Neural-network predictions for materials that may not exist (not calculations):

ML-r2SCAN+rVV10 with HSE06 band edges gives GaAs(100) [F-43m] with a SrSiO3(10-1) [C2/c] overlayer an Ec(film) - Ec(substrate) of 1.12 eV.

ML-r2SCAN+rVV10 with HSE06 band edges predicts that Pmc21 InGaN2(100) [wurtzite (11-20)] on C2/c LaNbO4(22-1) has an Ec(film) - Ec(substrate) of -1.77 eV.

ML-r2SCAN+rVV10 with HSE06 band edges gives Y2SiO5(20-1) [C2/c] with a Sr2NBr(0001) [R-3m] overlayer an Ec(film) - Ec(substrate) of -2.17 eV.

ML-r2SCAN+rVV10 with HSE06 band edges gives P63/mmc WS2(0001) on Cmcm Ta3N5(001) an Ec(film) - Ec(substrate) of -1.23 eV.

ML-r2SCAN+rVV10 with HSE06 band edges predicts that InAs(110) [F-43m] with a ZrS3(001) [P21/m] overlayer has an Ec(film) - Ec(substrate) of 0.29 eV.

ML-r2SCAN+rVV10 with HSE06 band edges gives Pmc21 AlGaN2(100) [wurtzite (11-20)] on Pnnm Bi2O2S(110) an Ec(film) - Ec(substrate) of 2.68 eV.

ML-r2SCAN+rVV10 with HSE06 band edges gives Pnma Sr3GeO(010) on Fd-3m Si(110), fit 2 an Ec(film) - Ec(substrate) of 0.14 eV.

ML-r2SCAN+rVV10 with HSE06 band edges gives Fm-3m K2Pt(111) on Fm-3m MgO(100) an Ec(film) - Ec(substrate) of -2.55 eV.

ML-r2SCAN+rVV10 with HSE06 band edges gives InPO4(010) [Cmcm] with a SnS2(0001) [P-3m1] overlayer an Ec(film) - Ec(substrate) of 0.06 eV.

ML-r2SCAN+rVV10 with HSE06 band edges predicts that IrF3(10-14) [R-3c] with a KF(100) [Fm-3m] overlayer has an Ec(film) - Ec(substrate) of 2.37 eV.

ML-r2SCAN+rVV10 with HSE06 band edges gives AgCuS(010) [Cmcm] with a Nd2O2Te(103) [I4/mmm] overlayer (remark: 4f levels left out) an Ec(film) - Ec(substrate) of 1.27 eV.

ML-r2SCAN+rVV10 with HSE06 band edges predicts that Ba2ZnAs2(010) [Ibam] with a SnO2(101) [P42/mnm] overlayer has an Ec(film) - Ec(substrate) of -1.16 eV.

ML-r2SCAN+rVV10 with HSE06 band edges gives Pm-3m Ca3SnO(100) on R-3m CuAlO2(01-12) an Ec(film) - Ec(substrate) of 0.11 eV.

ML-r2SCAN+rVV10 with HSE06 band edges predicts that P4/nmm LaSF(001) on P-4m2 AlGaAs2(100) [zincblende (110)] has an Ec(film) - Ec(substrate) of -1.65 eV.

ML-r2SCAN+rVV10 with HSE06 band edges gives C2/c CaAl4O7(100) on Fd-3m Ge(110), fit 4 an Ec(film) - Ec(substrate) of 1.66 eV.

ML-r2SCAN+rVV10 with HSE06 band edges predicts that Pm-3m PbTiO3(100) on R-3m CdCl2(0001), fit 2 has an Ec(film) - Ec(substrate) of 0.95 eV.

ML-r2SCAN+rVV10 with HSE06 band edges predicts that SrAu2O4(100) [I41/a] with a K3P(10-10) [P63/mmc] overlayer has an Ec(film) - Ec(substrate) of -0.65 eV.

ML-r2SCAN+rVV10 with HSE06 band edges predicts that SnSe(111) [Cmcm] with a CeO2(111) [Fm-3m] overlayer has an Ec(film) - Ec(substrate) of 0.16 eV.

ML-r2SCAN+rVV10 with HSE06 band edges gives P63mc GaN(11-20) on I4/mmm Ba4Sb2O(001) an Ec(film) - Ec(substrate) of 0.44 eV.

ML-r2SCAN+rVV10 with HSE06 band edges gives YPO4(100) [I41/amd] with a RbF(100) [Fm-3m] overlayer an Ec(film) - Ec(substrate) of -1.32 eV.

ML-r2SCAN+rVV10 with HSE06 band edges gives Gd2Ti2O7(100) [Fd-3m] with a Li3As(0001) [P63/mmc] overlayer (remark: 4f levels left out) an Ec(film) - Ec(substrate) of 0.07 eV.

ML-r2SCAN+rVV10 with HSE06 band edges gives Si(100) [Fd-3m] with a Ca3GeO(121) [Imma] overlayer an Ec(film) - Ec(substrate) of 0.15 eV.

ML-r2SCAN+rVV10 with HSE06 band edges predicts that P2/c MgWO4(010) on Fm-3m Li3Sb(110) has an Ec(film) - Ec(substrate) of -0.78 eV.

ML-r2SCAN+rVV10 with HSE06 band edges gives BaMoO4(001) [I41/a] with an AlSb(110) [F-43m] overlayer an Ec(film) - Ec(substrate) of 0.31 eV.

ML-r2SCAN+rVV10 with HSE06 band edges predicts that MgTiO3(01-12) [R-3] with a ZnTiO3(0001) [R-3] overlayer has an Ec(film) - Ec(substrate) of -0.37 eV.

ML-r2SCAN+rVV10 with HSE06 band edges gives Pnma GeS(001) on Fm-3m K2Pt(111) an Ec(film) - Ec(substrate) of -0.12 eV.

ML-r2SCAN+rVV10 with HSE06 band edges gives BaZnOS(010) [Cmcm] with a Cu2O(110) [Pn-3m] overlayer an Ec(film) - Ec(substrate) of 0.08 eV.

ML-r2SCAN+rVV10 with HSE06 band edges gives Pmn21 Cu2MgSiS4(010) on R-3m GeSb2Te4(0001) an Ec(film) - Ec(substrate) of 1.70 eV.

ML-r2SCAN+rVV10 with HSE06 band edges gives LaOF(101) [P4/nmm] with a SrBi2Ta2O9(100) [Cmc21] overlayer, lattice match 4 an Ec(film) - Ec(substrate) of -3.01 eV.

ML-r2SCAN+rVV10 with HSE06 band edges predicts that Sr2TiO4(110) [I4/mmm] with a CdS(110) [F-43m] overlayer has an Ec(film) - Ec(substrate) of -0.33 eV.

ML-r2SCAN+rVV10 with HSE06 band edges predicts that Fm-3m Xe(100) on Pnma GeSe(100) has an Ec(film) - Ec(substrate) of 2.47 eV.

ML-r2SCAN+rVV10 with HSE06 band edges gives P-4m2 AlInP2(112) [zincblende (110)] on P-4m2 HgCdTe2(001) [zincblende (100)] an Ec(film) - Ec(substrate) of 1.30 eV.